In place of calculations or measurements, all entries below give a machine-learned model's estimate of what the named method would yield. Some random noise has been added.

For an interstitial S atom at an interface site in the amorphous Si0.7Ge0.3O2/Si(001) stack (remark: an idealized interface; a learned potential made the glass), ML-estimated r2SCAN gives the interface segregation energy as -1.10 eV.
With exchange and correlation described by ML-estimated r2SCAN, the best-site segregation energy for Se substituting for Si at an interface site in the Y3Ge5/Si(111) stack (remark: an idealized interface) is about -1.30 eV.
Within ML-estimated r2SCAN, the interfacial dopant segregation energy for substitutional Bi sitting between the TaSi2 film and the Ge(110) surface (remark: an idealized interface) comes to -0.97 eV.
Evaluating the segregation energy for the V/SiGe(110) interface with a substitutional Sn atom (remark: an idealized interface) with ML-estimated r2SCAN gives -0.01 eV.
Turning to one B atom in place of a host Si atom at the plane of contact between Ta5Si3 and Si(111) (remark: an idealized interface), the ML-estimated r2SCAN best-site segregation energy amounts to about -0.6 eV.
Here the segregation energy (minimum dopant energy over interface sites minus its energy within the semiconductor) for Hf at an interstitial site at the interface that Si(001) forms with amorphous CaO (remark: an idealized interface; a learned potential made the glass) is given by ML-estimated r2SCAN as -4.3 eV.
